Rough figures, taken from calculations and perturbed at random

When the C_Si-V_Si pair in β-Si3N4 is calculated with approximate HSE06 (remark: the host may rearrange around C_Si–v_Si(-1); C_Si–v_Si can rearrange into a lower defect), the location of ε(0/-1) above the valence band edge is 1.5 eV.
When substitutional N on the O sublattice next to a vacancy on the O site in hexagonal La2O3 is calculated with approximate HSE06 (remark: the host may rearrange around N_O–v_O(+8); N_O–v_O(+8) may not be converged; N_O(+6) may not be converged; a level of N_O–v_O may be missing), the defect-pair binding energy for N_O(+6) + v_O(+2) → N_O–v_O(+8) is -0.71 eV.
We ran approximate HSE06 on the O vacancy in the first coordination shell of C at a site normally held by O in β-Ga2O3 and found that its complex binding energy with E_F at the conduction band's bottom is 0.44 eV.
We ran approximate HSE06 on the 1NN complex of the B-on-Si substitution with Y occupying one Hf site in hafnon, HfSiO4 and found that its (-1/-2) level measured from the valence band maximum is 1.8 eV.
When the P_C-V_Si complex in 4H-SiC is calculated with approximate HSE06 (remark: P_C–v_Si(0) can rearrange into a lower defect; P_C–v_Si(-1) can rearrange into a lower defect; P_C–v_Si can rearrange into a lower defect), the 0/-1 level relative to the VBM is 1.97 eV.
We ran approximate HSE06 on interstitial Ga diffusion in SnO2 (P42/mnm) (rutile, charge +3) and found that its migration barrier (along [0 0 1]) is 0.01 eV.
We ran approximate r2SCAN on the C interstitial in NiSi (orthorhombic) and found that its migration barrier (along [1 0 0]) is 1.19 eV.
We ran approximate r2SCAN on Br migration by the interstitial mechanism in BN (P63/mmc) (hexagonal, charge -1) and found that its long-range migration barrier (within the (0 0 1) plane) is 0.11 eV.
When a La_Hf substitution next to yttrium on the hafnium site in HfO2 (Pca21) is calculated with approximate HSE06, the complex binding energy with E_F at the conduction band's bottom is 0 eV.
We ran approximate HSE06 on F in place of one O atom next to a vacancy on the O site in monoclinic ZrO2 and found that its fixed-charge binding energy (q = 0) is 0.29 eV.
When P on N's site next to a vacancy of Ga in wurtzite GaN is calculated with approximate HSE06 (remark: P_N–v_Ga(0) can rearrange into a lower defect; P_N–v_Ga can rearrange into a lower defect), the binding energy for E_F pinned at the valence band's top is 1.17 eV.
We ran approximate HSE06 on the Hf_Ge-V_O complex in α-quartz GeO2 (P3121) and found that its transition level above valence band (+2/0) is 3.24 eV.
When zirconium at an indium site beside substitutional tungsten on the indium sublattice in bixbyite In2O3 is calculated with approximate HSE06, the binding energy for W_In(+3) + Zr_In(+1) + e⁻ → W_In–Zr_In(+3) is -0.75 eV.
We ran approximate HSE06 on the Cl_O-Ge_Al pair in α-Al2O3 and found that its energy of the 0/-1 transition below the conduction band bottom is 1.12 eV.
When Ti migration by the interstitial mechanism in WS2 (P63/mmc) (bulk 2H, charge +2, unpaired electrons: 2) is calculated with approximate r2SCAN (remark: r2SCAN's barrier changed by -0.15 eV from the smaller supercell to the larger, so it may not be converged in the cell's size), the migration enthalpy (within the (0 0 1) plane) is 1.31 eV.
We ran approximate r2SCAN on mobile interstitial Fe with charge 0 in rhombohedral LaAlO3 (remark: At the highest saddle the closed shell isn't the lowest electronic state; If the spin changes on the way, to 2 unpaired electrons, the barrier in r2SCAN could be as low as 1.96 eV; If the spin changes on the way, to 2 unpaired electrons, the barrier in HSE06 could be as low as 1.80 eV) and found that its migration barrier (in all three dimensions) is 3.03 eV.
When In on Ga's site next to In on Ga's site in zinc-blende GaAs is calculated with approximate HSE06, the binding energy with the Fermi level at the valence band's top is 0.07 eV.
When Mg on Ru moving with a neighbouring V_Ru in Ru (hcp) is calculated with approximate r2SCAN, the diffusion barrier (in all three dimensions) is 2.4 eV.
We ran approximate HSE06 on a complex of beryllium substituting for aluminum and an Y_Al substitution in wurtzite AlN (P63mc) and found that its 0/-1 level, VBM-referenced is 1.03 eV.
We ran approximate r2SCAN on Au(i) [+1] in In0.5Ga0.5As, with In and Ga in alternate (001) planes (the real alloy is mostly random) and found that its hopping barrier for long-range diffusion (within the (0 0 1) plane) is 0.37 eV.
When Te substituting Si and migrating via a Si vacancy, q = 0 in silicon (unpaired electrons: 2) is calculated with approximate HSE06 (remark: If the spin changes on the way, to 0 unpaired electrons, the barrier in r2SCAN could be as low as 1.95 eV; If the spin changes on the way, to 0 unpaired electrons, the barrier in HSE06 could be as low as 1.97 eV), the migration barrier (in all three dimensions) is 2.3 eV.
We ran approximate HSE06 on lanthanum in place of one hafnium atom paired with nitrogen substituting for oxygen in HfZrO4 (Pc) (an ordered alloy) (remark: La_Hf–N_O(+4) has rearranged away from the named sites; La_Hf–N_O(+4) may not be converged; the host may rearrange around N_O(+5); N_O(+5) may not be converged) and found that its binding energy of the pair in charge state +4 is 1.48 eV.
When vanadium migration by the vacancy mechanism in Pt (Fm-3m) (fcc, on Pt's site, paired with a vacancy of Pt) is calculated with approximate DFT (r2SCAN) (remark: In r2SCAN the guest polarises the host, so that the supercell has 14 Bohr magnetons at the lowest form, and 4 at the saddle), the three-dimensional migration energy is 1.67 eV.
We ran approximate HSE06 on boron on the germanium site paired with phosphorus in place of one germanium atom in α-Ge and found that its binding energy (positive if they attract) (Fermi level at the conduction band's bottom) is 0.15 eV.